Neural-network predictions for real and hypothetical materials (not first-principles results)

an ML model of a dielectric-dependent hybrid+SOC run on β-(Al0.25Ga0.75)2O3–β-Al0.75In0.25GaO3 heterointerface (substrate: β-In0.25Ga1.75O3(001)) (remark: this method failed a lab check) finished: conduction band discontinuity ΔE_c (positive if higher in β-Al0.75In0.25GaO3) = 0.09 eV
an ML model of a dielectric-dependent hybrid+SOC run on LaAl0.75Sc0.25O3–Ba0.5Sr0.5TiO3 heterointerface (substrate: Sr0.5Ca0.5ZrO3(001)) (remark: this method failed a lab check) finished: conduction band discontinuity ΔE_c (positive if higher in Ba0.5Sr0.5TiO3) = -2.39 eV
an ML model of a dielectric-dependent hybrid+SOC run on K0.5Ag0.5NbO3–NaTaO3 heterointerface (substrate: BaSnO3(001)) (remark: this method failed a lab check) finished: conduction band discontinuity ΔE_c (positive if higher in NaTaO3) = 0.78 eV
an ML model of a dielectric-dependent hybrid+SOC run on BaGeO3–K0.5Ag0.5Nb0.75Sb0.25O3 heterointerface (substrate: LaGaO3(001)) (remark: this method failed a lab check) finished: conduction band discontinuity ΔE_c (positive if higher in K0.5Ag0.5Nb0.75Sb0.25O3) = 1.05 eV
an ML model of a dielectric-dependent hybrid+SOC run on LaGa0.75Sc0.25O3–K0.5Ag0.5Ta0.25Nb0.75O3 heterointerface (substrate: SrTiO3(001)) (remark: this method failed a lab check) finished: conduction band discontinuity ΔE_c (positive if higher in K0.5Ag0.5Ta0.25Nb0.75O3) = -3.42 eV
an ML model of a dielectric-dependent hybrid+SOC run on PbSn0.5Ti0.5O3–LaAl0.5Sc0.5O3 heterointerface (substrate: SrTiO3(001)) (remark: this method failed a lab check) finished: conduction band discontinuity ΔE_c (positive if higher in LaAl0.5Sc0.5O3) = 2.33 eV
an ML model of a dielectric-dependent hybrid+SOC run on AgNbO3/SrSn0.5Ti0.5O3 on NaNbO3(001) (remark: this method failed a lab check) finished: conduction band discontinuity ΔE_c (positive if higher in SrSn0.5Ti0.5O3) = 1.94 eV
an ML model of a dielectric-dependent hybrid+SOC run on PbHf0.75Ti0.25O3/NaSbO3 on SrSnO3(001) (remark: this method failed a lab check) finished: conduction band discontinuity ΔE_c (positive if higher in NaSbO3) = -1.92 eV
an ML model of a dielectric-dependent hybrid+SOC run on LaGaO3–BiAlO3 heterointerface (substrate: PbTiO3(001)) (remark: this method failed a lab check) finished: conduction band discontinuity ΔE_c (positive if higher in BiAlO3) = -2.09 eV
an ML model of a dielectric-dependent hybrid+SOC run on K0.5Na0.5Ta0.5Sb0.5O3–PbZr0.25Ge0.75O3 heterointerface (substrate: KTaO3(001)) (remark: this method failed a lab check) finished: conduction band discontinuity ΔE_c (positive if higher in PbZr0.25Ge0.75O3) = -0.75 eV
an ML model of a dielectric-dependent hybrid+SOC run on LaAl0.25In0.75O3–LaScO3 heterointerface (substrate: LaGa0.25Sc0.75O3(001)) (remark: this method failed a lab check) finished: conduction band discontinuity ΔE_c (positive if higher in LaScO3) = 0.66 eV
an ML model of a dielectric-dependent hybrid+SOC run on β-Al1.25In0.25Ga0.5O3–β-AlIn0.5Ga0.5O3 heterointerface (substrate: β-Al1.5In0.25Ga0.25O3(001)) (remark: this method failed a lab check) finished: conduction band discontinuity ΔE_c (positive if higher in β-AlIn0.5Ga0.5O3) = -0.58 eV
an ML model of a dielectric-dependent hybrid+SOC run on KTaO3–LaAl0.5Sc0.5O3 heterointerface (substrate: LaGaO3(001)) (remark: this method failed a lab check) finished: conduction band discontinuity ΔE_c (positive if higher in LaAl0.5Sc0.5O3) = 2.76 eV
an ML model of a dielectric-dependent hybrid+SOC run on β-Al0.25Ga1.75O3/β-In0.5Ga1.5O3 on β-Ga2O3(001) (remark: this method failed a lab check) finished: conduction band discontinuity ΔE_c (positive if higher in β-In0.5Ga1.5O3) = -0.53 eV
an ML model of a dielectric-dependent hybrid+SOC run on LaLuO3–Sr0.5Pb0.5ZrO3 heterointerface (substrate: PbSnO3(001)) (remark: this method failed a lab check) finished: conduction band discontinuity ΔE_c (positive if higher in Sr0.5Pb0.5ZrO3) = -2.00 eV
an ML model of a dielectric-dependent hybrid+SOC run on CaSnO3–NaSbO3 heterointerface (substrate: Sr0.5Pb0.5Ti0.75Ge0.25O3(001)) (remark: this method failed a lab check) finished: conduction band discontinuity ΔE_c (positive if higher in NaSbO3) = -1.97 eV